Estimated by a model fitted to DFT

2H-MoS2 in P63/mmc, nearest-neighbor pair of an extra, interstitial carbon atom and lithium on the molybdenum site / surrogate HSE06 (remark: shallow levels aren't counted) / transition level above valence band (+1/0) 0.33 eV
polar orthorhombic HfO2, S on O's site next to Ta on Hf's site / ML-HSE06 (remark: shallow levels aren't counted) / thermodynamic -1/-2 level above the valence band 5.17 eV
wurtzite ZnO, Cu_Zn-P_Zn pair / estimated HSE06 (remark: shallow levels aren't counted) / location of ε(+1/0) above the valence band edge 2.19 eV
diamond-cubic Ge, P_Ge-N_i complex / ML-estimated HSE06 (remark: shallow levels aren't counted) / ε(+1/0) referenced to the valence band edge 0.05 eV